All values below are estimates from a machine-learned model of what the named method would give, not calculations or measurements. Some random noise has been added.

The entry for one Cl atom in an interstitial position at the interface between Hf3Si2 and Ge(111) (remark: an idealized interface) records the ML-DFT-r2SCAN segregation energy (minimum dopant energy over interface sites minus its energy within the semiconductor) as -3.6 eV.
In ML-DFT-r2SCAN, the interfacial segregation energy (energy at the preferred interface site, taking the semiconductor interior as zero) associated with Ga substituting for Si at the interface that Si(111) forms with ZrPt3 (remark: an idealized interface) is -0.3 eV.
ML-DFT-r2SCAN segregation energy (minimum dopant energy over interface sites minus its energy within the semiconductor) for substitutional Ga on the Si site at the Si(111) face beneath a layer of Sb (arsenic type) (remark: an idealized interface): -0.7 eV.
ML-DFT-r2SCAN predicts the interfacial segregation energy for a single Al interstitial at the interface between Cu (fcc) and SiGe(110) (remark: an idealized interface) to be -2.5 eV.
